Output of a DFT surrogate for real and hypothetical materials (not first-principles results):

We ran ML-r2SCAN+rVV10 on Be6Cd3Te11(0001) surface in #143 (from the bulk band edges) and found that its ionization potential (IP) is 5.33 eV.
We ran ML-r²SCAN on NaScSiO4(010) surface in #62 (from the bulk band edges) and found that its ionization potential (IP) is 6.49 eV.
When the (011) surface of CdBe2Te3 in Cc (from the bulk band edges) is calculated with ML-HSE06, the ionization potential (IP) is 5.62 eV.
When ZnO2(013) surface in #62 (from the bulk band edges) is calculated with ML-r²SCAN, the ionization potential (IP) is 5.65 eV.
When the (010) surface of LiB6N in Amm2 (from the bulk band edges) is calculated with ML-HSE06, the ionization potential (IP) is 5.37 eV.
When the (001) surface of LiSiB6 in Cmce (from the bulk band edges) is calculated with ML-r²SCAN, the ionization potential (IP) is 5.48 eV.
We ran ML-HSE06 on La3Al4InSe6O6(001) surface in #4 (from the bulk band edges) and found that its ionization potential (IP) is 6.77 eV.
We ran ML-r2SCAN+U on Ba3PdSb2O9(0001) surface in #194 (from the bulk band edges) and found that its ionization potential (IP) is 4.65 eV.
When the (01-12) surface of Cs2Nb6VCl18 in R-3 (from the bulk band edges) is calculated with ML-HSE06, the ionization potential (IP) is 4.74 eV.
We ran ML-HSE06 on NaLi2MnAl3O7(0001) surface in #160 (from the bulk band edges) and found that its ionization potential (IP) is 2.74 eV.
We ran ML-r2SCAN+rVV10 on RbInUS3(023) surface in #63 (from the bulk band edges) and found that its ionization potential (IP) is 4.07 eV.
When the (110) surface of Sr5SiO4I6 in C2/c (from the bulk band edges) is calculated with ML-r2SCAN+rVV10, the ionization potential (IP) is 6.45 eV.
When TlSr2ScO5(010) surface in #46 (from the bulk band edges) is calculated with ML-HSE06, the ionization potential (IP) is 6.36 eV.
When AgYSe2(01-15) surface in #166 (from the bulk band edges) is calculated with ML-r²SCAN, the ionization potential (IP) is 5.26 eV.
We ran ML-HSE06 on Mg3Sc5Cu3Sn2Au2S15(001) surface in #14 (from the bulk band edges) and found that its ionization potential (IP) is 5.66 eV.
We ran ML-HSE06 on the (1-10) surface of Ca2Sn6GeO16 in P1 (from the bulk band edges) and found that its ionization potential (IP) is 8.19 eV.
We ran ML-r2SCAN+rVV10 on the (111) surface of ZnAl2GeSe6 in Cc (from the bulk band edges) and found that its ionization potential (IP) is 6.14 eV.
When CsLaTiO4(001) surface in #129 (from the bulk band edges) is calculated with ML-r²SCAN, the ionization potential (IP) is 3.28 eV.
We ran ML-HSE06 on VWO4(105) surface in #109 (from the bulk band edges) and found that its ionization potential (IP) is 5.71 eV.
We ran ML-r²SCAN on AgBF4(210) surface in #62 (from the bulk band edges) and found that its ionization potential (IP) is 7.88 eV.
We ran ML-r²SCAN on Sr2Si(001) surface in #62 (from the bulk band edges) and found that its ionization potential (IP) is 2.44 eV.
When ScPO4(100) surface in #141 (from the bulk band edges) is calculated with ML-HSE06, the ionization potential (IP) is 9.12 eV.
When CuMgAs2O7(001) surface in #2 (from the bulk band edges) is calculated with ML-HSE06, the ionization potential (IP) is 8.97 eV.
We ran ML-HSE06 on GaVO4(110) surface in #13 (from the bulk band edges) and found that its ionization potential (IP) is 9.21 eV.